Machine-learning estimates, not calculations

crystal	space group	system	theory	remark	result
h-BN	P63/mmc	As on B's site next to interstitial Be	surrogate HSE06	shallow levels aren't counted	(+2/0) level measured from the valence band maximum 2.71 eV
α-Al2O3	-	Sn occupying one Al site in the first coordination shell of the Na_i defect	estimated HSE06	shallow levels aren't counted	0/-2 charge-state transition energy above the VBM 7.54 eV
3C-SiC	F-43m	C on Si's site next to Se on C's site	ML-predicted HSE06	shallow levels aren't counted	transition level above valence band (+1/0) 2.08 eV
β-Ga2O3	-	complex of Ba in place of one Ga atom and substitutional Nb on the Ga sublattice	ML-HSE06	shallow levels aren't counted	transition level above valence band (+2/+1) 0.63 eV
wurtzite GaN	-	Na_Ga-S_N complex	surrogate HSE06	-	complex binding energy for total charge -1 1.26 eV
wurtzite ZnO	-	phosphorus substituting for oxygen paired with a nitrogen atom at an interstitial site	surrogate HSE06	-	complex binding energy for total charge +3 1.94 eV
monoclinic ZrO2	P21/c	interstitial O immediately neighbouring the P-on-Zr substitution	estimated HSE06	-	complex binding energy, P_Zr(+1) + O_i(+1) → P_Zr–O_i(+2) 0.56 eV
diamond cubic Si	Fd-3m	Na_Si-Cr_i pair	surrogate HSE06	-	binding energy (positive if they attract) (Na_Si(+1) + Cr_i(+1) → Na_Si–Cr_i(+2)) 1.07 eV
hafnon, HfSiO4	-	Ga-on-Si substitution adjacent to the La-on-Hf substitution	ML-estimated HSE06	-	binding energy of the pair in charge state -2 -0.4 eV
diamond	-	Pt on C's site next to Sc on C's site	ML-predicted HSE06	-	binding energy of the pair in charge state +1 4.54 eV
monoclinic HfO2	-	nearest-neighbor pair of the hafnium vacancy and substitutional yttrium on the hafnium sublattice	surrogate HSE06	shallow levels aren't counted	position of the -3/-5 level above the VBM 2.42 eV
diamond-cubic Ge	Fd-3m	Te_Ge-Cu_i pair	ML-predicted HSE06	-	fixed-charge binding energy (q = +1) 0.01 eV
β-Si3N4	-	nearest-neighbour pair of a single Si vacancy and an extra Cr atom between lattice sites	ML-HSE06	shallow levels aren't counted	thermodynamic +2/+1 level above the valence band 0.76 eV
zinc-blende GaAs	-	In-on-Ga substitution and a single Na atom replacing Ga side by side	ML-estimated HSE06	shallow levels aren't counted	transition level above valence band (0/-1) 0.15 eV
2H-AlN	-	nearest-neighbor pair of an aluminum vacancy and phosphorus replacing a nitrogen atom	ML-HSE06	shallow levels aren't counted	-1/-2 level relative to the VBM 3.33 eV
Hf0.5Zr0.5O2 in hafnia's polar orthorhombic form, with Hf and Zr in alternate (001) planes	-	N on the O site paired with a Mn_i interstitial	surrogate HSE06	-	energy released by the reaction N_O(-1) + Mn_i(+2) → N_O–Mn_i(+1) 1.15 eV